ML estimates for materials that may not exist (not calculations):

With ML-r2SCAN meta-GGA, we obtain for amorphous Al52Si34Nb14 oxide (remark: a learned potential made the glass) a low-frequency dielectric constant of 7.42. With ML-r2SCAN meta-GGA, we obtain for Ge₂₄As₄₄Se₃₂ glass (at.%) (remark: a learned potential made the glass) a low-frequency dielectric constant of 13.7.